La4Hf12Ir5Au3 in P4/mmm, No. 123; ML-DFT (r2SCAN); permittivity at 633 nm (ε1): -1.7
PtRh2 in I4/mmm, No. 139; ML-DFT (r2SCAN); permittivity at 633 nm (ε1): -32.5